Surrogate-model predictions

Compound  Space group  Case  Method  Result
LaAlO3  -  interstitially diffusing Si [+4], rhombohedral  surrogate r2SCAN  rate-limiting migration barrier 2.22 eV
TiO2  -  Re_Ti with a neighbouring V_Ti [-1], rutile  ML-predicted r2SCAN  migration barrier 2.44 eV
SiC  -  interstitially diffusing As in charge state -1, 3C  ML-estimated r2SCAN  long-range migration barrier 1.77 eV
GaP  F-43m  Pt in interstitial configuration in charge state 0, zinc-blende  estimated r2SCAN  kinetic barrier to long-range diffusion 0.69 eV
zinc-blende ZnSe  -  +1 state of Br interstitial  ML-estimated HSE06  migration energy 0.66 eV
Y3Al5O12  Ia-3d  C migration by the interstitial mechanism, garnet, charge 0  ML-estimated HSE06  rate-limiting migration barrier 1.46 eV
ZnTe  F-43m  Cd(i) in charge state +2, zinc-blende  ML-r2SCAN  rate-limiting migration barrier 0.56 eV
ZnO  P63mc  mobile interstitial Lu carrying total charge +3, wurtzite  ML-estimated r2SCAN  migration barrier 1.17 eV
GeO2  P42/mnm  Te interstitial carrying total charge +2, rutile  ML-predicted r2SCAN  migration energy 1.17 eV
zinc-blende CdTe  -  Ge on the Cd site paired with a Cd vacancy in the -2 charge state  ML-r2SCAN  migration barrier 1.49 eV
rhombohedral YOF  -  substitutional W on the Y sublattice diffusing with a Y vacancy in charge state 0  surrogate r2SCAN  migration enthalpy 3.52 eV
HfO2  P21/c  As migration by the vacancy mechanism, monoclinic, on O's site, paired with a vacancy of O, charge -1  estimated r2SCAN  energy barrier for diffusion (excluding formation) 3.21 eV
Si  Fd-3m  interstitial Al atoms in the 0 charge state, diamond-cubic  ML-estimated HSE06  migration barrier 1.38 eV
InP  F-43m  Zr_int carrying total charge +2, zinc-blende  ML-r2SCAN  long-range migration barrier 1.5 eV
HfSiO4  I41/amd  P hopping via vacancies, zircon-type, on O's site, paired with a vacancy of O, charge -1  ML-estimated r2SCAN  migration barrier 3.94 eV
MgO  Fm-3m  -1 state of Al(i), rock-salt  surrogate r2SCAN  activation energy for migration 1.16 eV
bulk 2H-MoS2  -  interstitial Ni atom [+1]  estimated HSE06  kinetic barrier to long-range diffusion 0.63 eV
ZrO2  P42/nmc  Ru migration by the interstitial mechanism, tetragonal, charge +2  estimated r2SCAN  energy barrier for diffusion (excluding formation) 2.56 eV
SnO2  P42/mnm  interstitially diffusing Mn [+1], rutile  surrogate HSE06  energy barrier for diffusion (excluding formation) 0.46 eV
LiTaO3  R3c  interstitially diffusing H with charge -1, rhombohedral  ML-predicted r2SCAN  migration barrier 0.74 eV
zircon, ZrSiO4  -  +5 state of Sb on interstitial sites  ML-predicted r2SCAN  migration barrier 2.02 eV
Hf0.5Zr0.5O2 in hafnia's polar orthorhombic form, with Hf and Zr in alternate (001) planes  -  interstitial Fe carrying total charge +3  surrogate r2SCAN  kinetic barrier to long-range diffusion 2.4 eV
C  Fd-3m  C-site As with an adjacent C vacancy in charge state -1, diamond-cubic  ML-predicted r2SCAN  migration barrier 8.51 eV
Ga2O3  C2/m  interstitially diffusing Co in charge state 0, β-phase  ML-predicted HSE06  diffusion barrier 0.08 eV